crystal  functional  remark  result
Fd-3m Si(100) on C2/c Y2SiO5(20-1)  ML-r2SCAN+rVV10 with HSE06 band edges  -  valence band step from Y2SiO5 to Si 3.98 eV
Cc Cu2GeS3(010) on Pa-3 RuSe2(100)  ML-r2SCAN+rVV10 with HSE06 band edges  -  valence band step from RuSe2 to Cu2GeS3 0.69 eV
cubic Mg3NF3 (100)/tetragonal GeO2 (110) interface  ML-r2SCAN+rVV10 with HSE06 band edges  -  valence band step from GeO2 to Mg3NF3 1.36 eV
orthorhombic Sr2Si (100)/cubic SrF2 (111) interface  ML-r2SCAN+rVV10 with HSE06 band edges  -  valence band step from SrF2 to Sr2Si 6.98 eV
trigonal CaMg2As2 (10-11)/hexagonal MoSe2 (0001) interface, fit 2  ML-r2SCAN+rVV10 with HSE06 band edges  -  valence band step from MoSe2 to CaMg2As2 0.98 eV
pyrochlore Ca2Nb2O7 (110)/CaGeO3 (110) [Pm-3m] interface  ML-r2SCAN+rVV10 with HSE06 band edges  -  valence band step from CaGeO3 to Ca2Nb2O7 1.42 eV
Fd-3m Si(100) on Fd-3m Si(100), fit 4  ML-r2SCAN+rVV10 with HSE06 band edges  -  valence band step from the substrate to the film 0.02 eV
I41/a BaMoO4(101) on R-3c AlF3(11-20)  ML-r2SCAN+rVV10 with HSE06 band edges  -  valence band step from AlF3 to BaMoO4 4.09 eV
P63mc BeO(10-10) on Fd-3m Ge(100)  ML-r2SCAN+rVV10 with HSE06 band edges  -  valence band step from Ge to BeO -4.59 eV
cubic FeSi (110)/spinel Mg2GeO4 (110) interface  ML-r2SCAN+rVV10 with HSE06 band edges  -  valence band step from Mg2GeO4 to FeSi 3.07 eV
F-43m AlP(100) on P63/mmc Na3P(0001), fit 3  ML-r2SCAN+rVV10 with HSE06 band edges  -  valence band step from Na3P to AlP -0.34 eV
cubic Na2Se (111)/hexagonal MgTe (10-10) interface  ML-r2SCAN+rVV10 with HSE06 band edges  -  valence band step from MgTe to Na2Se -0.35 eV
cubic NaCl (110)/TiO2 (110) [P4_2/mnm] interface  ML-r2SCAN+rVV10 with HSE06 band edges  -  valence band step from TiO2 to NaCl -0.34 eV
Pbca PdSe2(001) on I4/mmm Ba2PbO4(110)  ML-r2SCAN+rVV10 with HSE06 band edges  -  valence band step from Ba2PbO4 to PdSe2 1.70 eV
Pnma CaTiO3(100) on F-43m InP(100)  ML-r2SCAN+rVV10 with HSE06 band edges  -  valence band step from InP to CaTiO3 -2.97 eV
R-3m RbDyO2(0001) on F-43m GaSb(111)A  ML-r2SCAN+rVV10 with HSE06 band edges  4f levels left out  valence band step from GaSb to RbDyO2 -0.26 eV
R-3 MnTiO3(01-12) on R-3m NiCl2(0001)  ML-r2SCAN+rVV10 with HSE06 band edges  -  valence band step from NiCl2 to MnTiO3 1.99 eV
α-B6O (01-12)/orthorhombic SiSe2 (100) interface  ML-r2SCAN+rVV10 with HSE06 band edges  -  valence band step from SiSe2 to B6O 0.42 eV
cubic PbS (111)/orthorhombic RuGa2 (001) interface  ML-r2SCAN+rVV10 with HSE06 band edges  -  valence band step from RuGa2 to PbS -0.69 eV
Pbam PbZrO3(100) on R-3m KErS2(10-14)  ML-r2SCAN+rVV10 with HSE06 band edges  4f levels left out  valence band step from KErS2 to PbZrO3 -0.05 eV
I-42d CuGaS2(110) on P-4m2 AlGaAs2(100) [zincblende (110)]  ML-r2SCAN+rVV10 with HSE06 band edges  -  valence band step from AlGaAs2 to CuGaS2 -0.46 eV
rhombohedral CuAlO2 (01-12)/cubic GeTe (100) interface  ML-r2SCAN+rVV10 with HSE06 band edges  -  valence band step from GeTe to CuAlO2 -1.46 eV
F-43m ZnS(110) on Pn-3m Cu2O(111)  ML-r2SCAN+rVV10 with HSE06 band edges  -  valence band step from Cu2O to ZnS -1.01 eV
trigonal Mg3Nb6O11 (01-12)/tetragonal SnO2 (100) interface  ML-r2SCAN+rVV10 with HSE06 band edges  -  valence band step from SnO2 to Mg3Nb6O11 3.09 eV